Properties predicted by machine learning for real and hypothetical materials (not calculations).

BaPdO2 in Cmcm by ML-r²SCAN => highest long-wavelength LO phonon frequency ω_LO 604 cm-1
hexagonal rubidium zinc chloride in P6₃22 by ML-r2SCAN+rVV10 => highest long-wavelength LO phonon frequency ω_LO 329 cm-1
RbFeO2 in P4/nmm by ML-r2SCAN+U => highest long-wavelength LO phonon frequency ω_LO 743 cm-1
LiScS2 in R-3m by ML-r²SCAN => highest long-wavelength LO phonon frequency ω_LO 413 cm-1
orthorhombic ordered CrCd₀.₅Hg₀.₅O₄ in Cmcm by ML-r2SCAN+U => highest long-wavelength LO phonon frequency ω_LO 1010 cm-1
tetragonal mercury thioindate in I4̄2m by ML-r2SCAN+rVV10 => highest long-wavelength LO phonon frequency ω_LO 340 cm-1
orthorhombic Gd(OH)₂Cl in Pnma by ML-r2SCAN+rVV10 => highest long-wavelength LO phonon frequency ω_LO 3778 cm-1
orthorhombic YBS₃ in Pna2₁ by ML-r²SCAN => highest long-wavelength LO phonon frequency ω_LO 912 cm-1
MgHgZn2S4 in I-4 by ML-r2SCAN+rVV10 => highest long-wavelength LO phonon frequency ω_LO 384 cm-1
cubic cadmium lanthanum oxide CdLa₂O₄ in Fd3̄m by ML-r²SCAN => highest long-wavelength LO phonon frequency ω_LO 537 cm-1
orthorhombic nickel indium aluminum oxide NiInAlO₄ in P222₁ by ML-r²SCAN => highest long-wavelength LO phonon frequency ω_LO 762 cm-1
triclinic ordered Mg₀.₅Zn₀.₅Se₀.₅S₀.₅ in P1 by ML-r2SCAN+rVV10 => highest long-wavelength LO phonon frequency ω_LO 385 cm-1
monoclinic ordered K₁.₂Na₀.₈Se₂O₅ in P2₁/m by ML-r²SCAN => highest long-wavelength LO phonon frequency ω_LO 889 cm-1
CaP2O6 in P63/mcm by ML-r²SCAN => highest long-wavelength LO phonon frequency ω_LO 1250 cm-1
tetragonal Sr₂OF₂ in P4₂/nmc by ML-r²SCAN => highest long-wavelength LO phonon frequency ω_LO 473 cm-1
rhombohedral SrLaMgAsO₆ in R3 by ML-r²SCAN => highest long-wavelength LO phonon frequency ω_LO 752 cm-1
monoclinic strontium bismuth silver oxide SrBiAgO₃ in P2₁/m by ML-r²SCAN => highest long-wavelength LO phonon frequency ω_LO 604 cm-1
tetragonal ordered AlSb₀.₅P₀.₅ in I4̄2d by ML-r²SCAN => highest long-wavelength LO phonon frequency ω_LO 440 cm-1
tetragonal Cu₂AsO(PO₄)₂ in I4cm by ML-r2SCAN+U => highest long-wavelength LO phonon frequency ω_LO 1240 cm-1
orthorhombic Mn₃SiO₈ in Pmc2₁ by ML-r2SCAN+U => highest long-wavelength LO phonon frequency ω_LO 865 cm-1
monoclinic lithium lanthanum neodymium oxide Li₄LaNd₃O₈ in Cm by ML-r²SCAN => highest long-wavelength LO phonon frequency ω_LO 660 cm-1
KMnO4 in Pnma by ML-r²SCAN => highest long-wavelength LO phonon frequency ω_LO 1045 cm-1
SrSi4(PO4)6 in R-3 by ML-r²SCAN => highest long-wavelength LO phonon frequency ω_LO 1321 cm-1
LiAcO2 in Pnma by ML-r²SCAN => highest long-wavelength LO phonon frequency ω_LO 628 cm-1